Properties predicted by machine learning:

crystal & symmetry & case & method & result \\
\hline
Ti3MnCo4Sn3N & P-43m & - & ML-r²SCAN & predicted band gap 0.00 eV \\
I4/mmm Rb2HgO2(001) on Fm-3m SrSe(100) & - & - & ML-r2SCAN+rVV10 with HSE06 band edges & VBO (Rb2HgO2 − SrSe) -1.54 eV \\
La12Cr5C15(10-12) slab & P-62m & - & ML-r²SCAN & surface energy 1.11 J/m^2 \\
La2Mg2Cu2AuAs & P-4m2 & neutral Au vacancy, Au-rich & ML-r²SCAN & formation enthalpy 1.60 eV \\